Machine-learning estimates for real and hypothetical materials (not calculations).

formula & symmetry & case & method & remark & result \\
\hline
Ba3ZnF8 & I4/mmm & at 300 K & ML-r2SCAN & - & kL (no isotope scattering) 1.50 W m⁻¹ K⁻¹ \\
Ge3SnTe5 & R-3m & - & ML-r2SCAN+rVV10 & - & estimated band-gap energy 0.00 eV \\
monoclinic Mn3Fe(PO4)4 & Pm, no. 6 & - & ML-r2SCAN+U and HSE06 & - & εs 8.8 \\
As41Se59 glass (at.%) & - & - & ML-r2SCAN+D3 & a learned potential made the glass & formation energy per atom -0.02 eV atom⁻¹ \\